{"formula": "melt-quenched amorphous FeB (atomic ratio Fe:B = 91:9)", "xc": "ML-r2SCAN", "remark": "a learned potential made the glass", "⟨CN⟩": 12.5}
{"formula": "glassy GaGeTe (atomic ratio Ga:Ge:Te = 16:23:61)", "xc": "ML-r2SCAN+rVV10", "remark": "a learned potential made the glass", "⟨CN⟩": 2.9}
{"formula": "melt-quenched amorphous CoLaBC (atomic ratio Co:La:B:C = 52:11:18:19)", "xc": "ML-r2SCAN", "remark": "a learned potential made the glass", "⟨CN⟩": 10.4}
{"formula": "amorphous Fe54B35Si11", "xc": "ML-r2SCAN", "remark": "a learned potential made the glass", "⟨CN⟩": 11.4}
{"formula": "glassy HfNbAlSi (atomic ratio Hf:Nb:Al:Si = 24:21:5:50)", "xc": "ML-r2SCAN", "remark": "a learned potential made the glass", "⟨CN⟩": 11.0}
{"formula": "glassy InTe (atomic ratio In:Te = 7:93)", "xc": "ML-r2SCAN+rVV10", "remark": "a learned potential made the glass", "⟨CN⟩": 2.5}
{"formula": "glassy GaInTe (atomic ratio Ga:In:Te = 20:6:74)", "xc": "ML-r2SCAN+rVV10", "remark": "a learned potential made the glass", "⟨CN⟩": 2.9}
{"formula": "glassy SbSeS (atomic ratio Sb:Se:S = 60:36:4)", "xc": "ML-r2SCAN+rVV10", "remark": "a learned potential made the glass", "⟨CN⟩": 2.7}
{"formula": "amorphous Ta53H47 at 1.988 g/cm³", "xc": "ML-r2SCAN+rVV10", "remark": "a learned potential made the glass; the potential biases the coordination", "⟨CN⟩": 7.4}
{"formula": "glassy AgAsTeS (atomic ratio Ag:As:Te:S = 8:3:79:10)", "xc": "ML-r2SCAN+rVV10", "remark": "a learned potential made the glass", "⟨CN⟩": 2.7}
{"formula": "amorphous Cu65Zr19Ta8Cr8", "xc": "ML-r2SCAN", "remark": "a learned potential made the glass", "⟨CN⟩": 12.1}
{"formula": "glassy HfGeSe (atomic ratio Hf:Ge:Se = 8:24:68)", "xc": "ML-r2SCAN+rVV10", "remark": "a learned potential made the glass", "⟨CN⟩": 2.9}
{"formula": "melt-quenched amorphous AlLa (atomic ratio Al:La = 56:44)", "xc": "ML-r2SCAN", "remark": "a learned potential made the glass", "⟨CN⟩": 11.3}
{"formula": "amorphous Mo80Si20", "xc": "ML-r2SCAN", "remark": "a learned potential made the glass", "⟨CN⟩": 12.6}
{"formula": "amorphous Fe56Si16Ta18Ti10", "xc": "ML-r2SCAN", "remark": "a learned potential made the glass", "⟨CN⟩": 12.4}
{"formula": "amorphous P76Si12W12", "xc": "ML-r2SCAN", "remark": "a learned potential made the glass", "⟨CN⟩": 4.9}
{"formula": "amorphous Ge17Sb30Se53", "xc": "ML-r2SCAN+rVV10", "remark": "a learned potential made the glass", "⟨CN⟩": 2.7}
{"formula": "melt-quenched amorphous FeHf (atomic ratio Fe:Hf = 89:11)", "xc": "ML-r2SCAN", "remark": "a learned potential made the glass", "⟨CN⟩": 12.7}
{"formula": "melt-quenched amorphous GaYMg (atomic ratio Ga:Y:Mg = 63:23:14)", "xc": "ML-r2SCAN", "remark": "a learned potential made the glass", "⟨CN⟩": 9.5}
{"formula": "glassy GeTeSe (atomic ratio Ge:Te:Se = 21:18:61)", "xc": "ML-r2SCAN+rVV10", "remark": "a learned potential made the glass", "⟨CN⟩": 2.4}
{"formula": "glassy GeTeS (atomic ratio Ge:Te:S = 8:17:75)", "xc": "ML-r2SCAN+rVV10", "remark": "a learned potential made the glass", "⟨CN⟩": 2.2}
{"formula": "glassy LaLiAsSe (atomic ratio La:Li:As:Se = 14:10:34:42)", "xc": "ML-r2SCAN+rVV10", "remark": "a learned potential made the glass", "⟨CN⟩": 3.6}
{"formula": "glassy MgC (atomic ratio Mg:C = 44:56, mass density 1.706 g cm⁻³)", "xc": "ML-r2SCAN+rVV10", "remark": "a learned potential made the glass; the potential biases the coordination", "⟨CN⟩": 5.0}
{"formula": "amorphous Ge11Se55Te34", "xc": "ML-r2SCAN+rVV10", "remark": "a learned potential made the glass", "⟨CN⟩": 2.3}
{"formula": "melt-quenched amorphous Co0.46Ta0.33Fe0.13B0.08", "xc": "ML-r2SCAN", "remark": "a learned potential made the glass", "⟨CN⟩": 12.2}
{"formula": "glassy GaTaTe (atomic ratio Ga:Ta:Te = 35:6:59)", "xc": "ML-r2SCAN+rVV10", "remark": "a learned potential made the glass", "⟨CN⟩": 3.5}
{"formula": "amorphous Cu53Mo47", "xc": "ML-r2SCAN", "remark": "a learned potential made the glass", "⟨CN⟩": 12.6}
{"formula": "glassy SiC1.581N0.645 (mass density 2.122 g cm⁻³)", "xc": "ML-r2SCAN+rVV10", "remark": "a learned potential made the glass; the potential biases the coordination", "⟨CN⟩": 3.2}
{"formula": "glassy InTiSeS (atomic ratio In:Ti:Se:S = 34:18:17:31)", "xc": "ML-r2SCAN+rVV10", "remark": "a learned potential made the glass", "⟨CN⟩": 4.7}
{"formula": "amorphous Ag44Se27Te29", "xc": "ML-r2SCAN+rVV10", "remark": "a learned potential made the glass", "⟨CN⟩": 5.0}
{"formula": "melt-quenched amorphous TaCu (atomic ratio Ta:Cu = 64:36)", "xc": "ML-r2SCAN", "remark": "a learned potential made the glass", "⟨CN⟩": 12.5}
{"formula": "glassy InHfSe (atomic ratio In:Hf:Se = 36:23:41)", "xc": "ML-r2SCAN+rVV10", "remark": "a learned potential made the glass", "⟨CN⟩": 5.5}